Estimates for ideal, clean interfaces

BaAg5(0001) (P6/mmm)/AuSn4(001) (Ccce) interface
functional: ML-r²SCAN+rVV10
ideal work of separation: 1.27 J m⁻²

P4/mmm TaRu(101) on P21/m ZrS3(001)
functional: ML-r²SCAN+rVV10
remark: this method failed a lab check: work of separation
ideal work of separation: 2.34 J m⁻²

CuScO2(11-22) (P63/mmc)/AgIn5Se8(001) (P-42m) interface
functional: ML-r²SCAN+rVV10
ideal work of separation: 1.1 J m⁻²

C2/m Ga4GeO8(001) on I-42d CuBSe2(110)
functional: ML-r²SCAN+rVV10
ideal work of separation: 0.92 J m⁻²

Al3Sc(111) on RuO2(110) (rutile structure)
functional: ML-r²SCAN+rVV10
remark: this method has passed no lab check, and failed one on pairs that react
ideal work of separation: 4.2 J m⁻²

Ta2Ni(110) (I4/mcm)/PdAs2(100) (Pa-3) interface
functional: ML-r²SCAN+rVV10
ideal work of separation: 3.89 J m⁻²

TmTl(111) (Pm-3m)/MgAu(111) (Pm-3m) interface
functional: ML-r²SCAN+rVV10
ideal work of separation: 2.22 J m⁻²

P-6m2 MoP(10-11) on P63mc MgTe(10-10)
functional: ML-r²SCAN+rVV10
remark: this method failed a lab check: work of separation
ideal work of separation: 1.23 J m⁻²

CoPt(100) (P4/mmm)/LaAlO3(110) (Pm-3m) interface
functional: ML-r²SCAN+rVV10
remark: this method failed a lab check: work of separation
ideal work of separation: 1.94 J m⁻²

VB2(10-11) (P6/mmm)/Ti(0001) (P63/mmc) interface
functional: ML-r²SCAN+rVV10
ideal work of separation: 5.22 J m⁻²

Fm-3m SrCl2(110) on I-42d ZnSnAs2(110)
functional: ML-r²SCAN+rVV10
ideal work of separation: 0.34 J m⁻²

GeS2(001) (P21/c)/Ga2Te5(100) (I4/m) interface
functional: ML-r²SCAN+rVV10
ideal work of separation: 0.17 J m⁻²

LaOS(201) (Cmce)/AcOBr(001) (P4/nmm) interface
functional: ML-r²SCAN+rVV10
ideal work of separation: 0.34 J m⁻²

CuAl2(101) (I4/mcm)/Pb(110) (Fm-3m) interface
functional: ML-r²SCAN+rVV10
ideal work of separation: 1.28 J m⁻²

MgPd(110) (Pm-3m)/FeNi3(111) (Pm-3m) interface
functional: ML-r²SCAN+rVV10
ideal work of separation: 3.36 J m⁻²

Co(0001) coating on Mo-ended Mo3Si(001)
functional: ML-r²SCAN+rVV10
remark: this method has passed no lab check, and failed one on pairs that react
ideal work of separation: 3.86 J m⁻²

LaPb3(100) (Pm-3m)/TiSi(110) (Pnma) interface
functional: ML-r²SCAN+rVV10
ideal work of separation: 1.75 J m⁻²

Ti4O5(100) (I4/m)/SrS(100) (Fm-3m) interface
functional: ML-r²SCAN+rVV10
remark: this method failed a lab check: work of separation
ideal work of separation: 1 J m⁻²

Fm-3m Ni(100) on P63/mmc PtSb(10-11)
functional: ML-r²SCAN+rVV10
ideal work of separation: 3.07 J m⁻²

Fm-3m VN(100) on I4/mmm Mn2Au(103)
functional: ML-r²SCAN+rVV10
ideal work of separation: 2.29 J m⁻²

Ti3Ge(101) (I-4)/MoO2(10-1) (P21/c) interface
functional: ML-r²SCAN+rVV10
ideal work of separation: 3.82 J m⁻²

Pd4Se(110) (P-421c)/MnAs(10-10) (P63/mmc) interface
functional: ML-r²SCAN+rVV10
ideal work of separation: 2.57 J m⁻²

NbB2(11-20) (P6/mmm)/Ru(10-11) (P63/mmc) interface
functional: ML-r²SCAN+rVV10
ideal work of separation: 4.96 J m⁻²

ZnS(100) (F-43m)/BaTiF6(01-12) (R-3m) interface
functional: ML-r²SCAN+rVV10
ideal work of separation: 0.36 J m⁻²

CoSi2(110) (Fm-3m)/ZrSe2(0001) (P-3m1) interface
functional: ML-r²SCAN+rVV10
remark: this method failed a lab check: work of separation
ideal work of separation: 0.57 J m⁻²

Ta5Si3(110) (I4/mcm)/Pt2B(0001) (P63/mmc) interface
functional: ML-r²SCAN+rVV10
ideal work of separation: 4.93 J m⁻²

Pd3Te2(110) (Cmcm)/Rh2P(111) (Fm-3m) interface
functional: ML-r²SCAN+rVV10
ideal work of separation: 2.2 J m⁻²

Na(100) (Im-3m)/Ge(100) (Fd-3m) interface
functional: ML-r²SCAN+rVV10
remark: this method failed a lab check: work of separation
ideal work of separation: 1.94 J m⁻²

Rh(001) coating on IrSi(011)
functional: ML-r²SCAN+rVV10
remark: this method has passed no lab check, and failed one on pairs that react
ideal work of separation: 4.23 J m⁻²

VNi3(001) (I4/mmm)/CdCN2(01-12) (R-3m) interface
functional: ML-r²SCAN+rVV10
remark: this method failed a lab check: work of separation
ideal work of separation: 2.03 J m⁻²

LuRh2(110) (Fd-3m)/Pd(100) (Fm-3m) interface
functional: ML-r²SCAN+rVV10
ideal work of separation: 4.08 J m⁻²

TaTe4(100) (P4/mcc)/ScRh3(111) (Pm-3m) interface
functional: ML-r²SCAN+rVV10
ideal work of separation: 1.88 J m⁻²